{"compound": "ScGa2AlO6", "space_group": "C2/c", "system": "(20-1) surface", "method": "ML-DFT (r2SCAN)", "surface energy σ [J/m^2]": 1.33}
{"compound": "GdPt₅Ge₂(001) surface", "space_group": "No. 139", "method": "ML-DFT (r2SCAN)", "electron work function [eV]": 4.82}